Surrogate-model predictions

{"compound": "divanadium carbide (111) (ζ-Fe2N structure)/potassium (110) interface", "method": "ML-predicted r²SCAN+rVV10", "remark": "this method has passed no lab check, and failed one on pairs that react", "interfacial cleavage energy [J/m^2]": 1}
{"compound": "Fm-3m calcium sulfide (100)/R-3m RbSmS2 (10-11)", "method": "ML-predicted r²SCAN+rVV10", "work of separation (WoS) [J/m^2]": 0.3}
{"compound": "I4/mmm TiGa3 (101)/I4/mmm titanium trialuminide (001)", "method": "ML-predicted r²SCAN+rVV10", "work of separation (WoS) [J/m^2]": 3}
{"compound": "R-3c LaAlO3(11-20) on Ima2 Ca2Al2O5(010)", "method": "ML-predicted r²SCAN+rVV10", "work of separation (WoS) [J/m^2]": 3.4}
{"compound": "P4/mmm CuAu (110)/Ia-3 yttrium oxide (110)", "method": "ML-predicted r²SCAN+rVV10", "remark": "this method failed a lab check: work of separation", "work of separation (WoS) [J/m^2]": 1.1}
{"compound": "P6_3/mmc zirconium (0001)/Pm-3m MgPd (100)", "method": "ML-predicted r²SCAN+rVV10", "work of separation (WoS) [J/m^2]": 3.8}
{"compound": "Fm-3m nickel disilicide (110)/R-3m Sr3P2O8 (01-12)", "method": "ML-predicted r²SCAN+rVV10", "remark": "this method failed a lab check: work of separation", "work of separation (WoS) [J/m^2]": 0.6}
{"compound": "Pm-3m TiRu (100)/Pbam Ti9Se2 (010)", "method": "ML-predicted r²SCAN+rVV10", "work of separation (WoS) [J/m^2]": 3.9}
{"compound": "Pm-3m LiTl (100)/Fm-3m rubidium hexachlorostannate (100)", "method": "ML-predicted r²SCAN+rVV10", "remark": "this method failed a lab check: work of separation", "work of separation (WoS) [J/m^2]": 0.3}
{"compound": "P4/mbm Nb3Si2 (100)/Im-3m radium (110)", "method": "ML-predicted r²SCAN+rVV10", "work of separation (WoS) [J/m^2]": 1.4}
{"compound": "P6_3/mmc rhenium (10-10)/P6_3/mmc Hf3Al3C5 (0001)", "method": "ML-predicted r²SCAN+rVV10", "work of separation (WoS) [J/m^2]": 4.2}
{"compound": "Im-3m tantalum (110)/P4/mbm V3B2 (201)", "method": "ML-predicted r²SCAN+rVV10", "work of separation (WoS) [J/m^2]": 5.5}
{"compound": "C2/m tantalum diarsenide (10-1)/Pnma titanium monoboride (210)", "method": "ML-predicted r²SCAN+rVV10", "work of separation (WoS) [J/m^2]": 2.3}
{"compound": "Cmce gallium (001)/Pm-3m YPt3 (111)", "method": "ML-predicted r²SCAN+rVV10", "work of separation (WoS) [J/m^2]": 2.7}
{"compound": "P2_1/m molybdenum ditelluride (001)/I4/mcm dinickel boride (211)", "method": "ML-predicted r²SCAN+rVV10", "work of separation (WoS) [J/m^2]": 1.3}
{"compound": "P-3m1 tantalum hemicarbide (0001)/I4/mmm VNi3 (101)", "method": "ML-predicted r²SCAN+rVV10", "work of separation (WoS) [J/m^2]": 5.6}
{"compound": "P4/mbm Mo3B2 (110)/Fd-3m ZrW2 (110)", "method": "ML-predicted r²SCAN+rVV10", "work of separation (WoS) [J/m^2]": 6.1}
{"compound": "Immm cesium peroxide (010)/F-43m zinc sulfide (110)", "method": "ML-predicted r²SCAN+rVV10", "work of separation (WoS) [J/m^2]": 0.4}
{"compound": "P2_1/m hafnium tritelluride (001)/I-4 zinc indium selenide (100)", "method": "ML-predicted r²SCAN+rVV10", "remark": "this method failed a lab check: work of separation", "work of separation (WoS) [J/m^2]": 0.2}
{"compound": "Pbcn dimolybdenum carbide (010)/Pm-3m cesium chloride (110)", "method": "ML-predicted r²SCAN+rVV10", "remark": "this method failed a lab check: work of separation", "work of separation (WoS) [J/m^2]": 0.8}
{"compound": "Fm-3m rhodium (100)/Immm K2PtS2 (011)", "method": "ML-predicted r²SCAN+rVV10", "remark": "this method failed a lab check: work of separation", "work of separation (WoS) [J/m^2]": 1.4}
{"compound": "Pm-3m Sc3InN (110)/Pm-3m strontium titanate (110)", "method": "ML-predicted r²SCAN+rVV10", "remark": "this method failed a lab check: work of separation", "work of separation (WoS) [J/m^2]": 1.9}
{"compound": "P4_2/mnm titanium dioxide (100)/R-3c aluminum fluoride (10-11)", "method": "ML-predicted r²SCAN+rVV10", "work of separation (WoS) [J/m^2]": 1.2}
{"compound": "Pm-3m SrTiO3(110) on P21/m ZrSe3(001)", "method": "ML-predicted r²SCAN+rVV10", "work of separation (WoS) [J/m^2]": 0.4}